These calculated values have been blurred a little, so none is exact

- monoclinic HfO2, Si-on-Hf substitution immediately neighbouring the W_Hf substitutional defect: approximate HSE06 (0/-1) level measured from the valence band maximum 5.2 eV
- α-Al2O3, C_O-C_O pair: approximate HSE06 (remark: C_O–C_O(+4) may not be converged; the host may rearrange around C_O–C_O(+4); a level of C_O–C_O may be missing) transition level above valence band (+4/+2) 1.96 eV